Output of a DFT surrogate:

Calculations on the point defect Sn_Bi in rhombohedral Bi2Se2S in R3m, #160 with ML-HSE06 (remark: further charges may be stable) yield a transition level above valence band (+1/0) of 0.75 eV.

Calculations on the point defect W_Sb in half-Heusler RuTaSb with ML-r2SCAN with HSE06 band edges (remark: further charges may be stable) yield a transition level above valence band (+1/0) of 0.81 eV.

With ML-HSE06, we obtain for the point defect H_i in hexagonal RuMg2LiH7 in P63/mmc, #194 (remark: further charges may be stable) a transition level above valence band (+1/0) of 3.19 eV.

With ML-r2SCAN+rVV10 with HSE06 band edges, we obtain for the point defect Te_Fe in cubic Cd7FeTe8 in F-43m, #216 (remark: further charges may be stable) a transition level above valence band (+1/0) of 0.39 eV.